According to ML-HSE06, K3LiNp2Se6 (space group C2/m) has a high-frequency dielectric constant of 5.13. At the ML-r²SCAN level, Zn15SiSe6S10 (space group R3m) shows a clamped-ion permittivity ε∞ computed with the r2SCAN functional of 6.09.